Surrogate-model predictions for known or invented materials (not simulated directly).

According to ML-r2SCAN, an Ag3In contact to AlN(000-1) has an areal energy density of the interface of 1.80 J/m^2.

According to ML-r2SCAN, an Y3Ge5 contact to CdTe(110) has an areal energy density of the interface of -0.23 J/m^2.

According to ML-r2SCAN, a CaPb3 contact to CdZnTe2(110) has an areal energy density of the interface of -0.46 J/m^2.

At the ML-r2SCAN level, a GdSi2 contact to 6H-SiC(0001) shows an areal energy density of the interface of 1.52 J/m^2.

At the ML-r2SCAN level, VPt on AlGaAs2(001) shows an areal energy density of the interface of 0.85 J/m^2.

According to ML-r2SCAN, a NbS contact to AlN(0001) has an areal energy density of the interface of 1.41 J/m^2.

At the ML-r2SCAN level, a Hf2Cu contact to GaSb(100) shows an areal energy density of the interface of 0.26 J/m^2.

At the ML-r2SCAN level, an YPt2 contact to InAlAs2(001) shows an areal energy density of the interface of 0.37 J/m^2.

According to ML-r2SCAN, NbSn2 on AlSb(001) has an areal energy density of the interface of 0.93 J/m^2.

According to ML-r2SCAN, a HfRh3 contact to GaP(100) has an areal energy density of the interface of 0.02 J/m^2.

At the ML-r2SCAN level, an ErAs contact to BAs(001) shows an areal energy density of the interface of 1.12 J/m^2.

According to ML-r2SCAN, a Ga contact to InAlP2(001) has an areal energy density of the interface of 0.32 J/m^2.

At the ML-r2SCAN level, a TaNi2 contact to ZnS(110) shows an areal energy density of the interface of 1.22 J/m^2.

At the ML-r2SCAN level, PdGa on AlSb(110) shows an areal energy density of the interface of 0.56 J/m^2.

At the ML-r2SCAN level, TaS2 on InAs(110) shows an areal energy density of the interface of 0.42 J/m^2.

At the ML-r2SCAN level, ReSi on BeTe(001) shows an areal energy density of the interface of 1.80 J/m^2.

According to ML-r2SCAN, an Er3Si5 contact to c-BN(001) has an areal energy density of the interface of 2.86 J/m^2.

At the ML-r2SCAN level, a ScAs contact to Ga2AsP(001) shows an areal energy density of the interface of 0.95 J/m^2.

According to ML-r2SCAN, a VRh3 contact to BAs(001) has an areal energy density of the interface of 0.86 J/m^2.

According to ML-r2SCAN, an YIn contact to Si(111), with Mg segregation has an areal energy density of the interface of 0.12 J/m^2.

According to ML-r2SCAN, TiIr on InAs(001) has an areal energy density of the interface of 0.70 J/m^2.

According to ML-r2SCAN, ZrCr2 on CdSe(000-1) has an areal energy density of the interface of -0.27 J/m^2.

At the ML-r2SCAN level, Yb on α-Ga2O3(0001) shows an areal energy density of the interface of -6.57 J/m^2.

According to ML-r2SCAN, a Ti2Ga contact to H-terminated diamond(110) has an areal energy density of the interface of 0.92 J/m^2.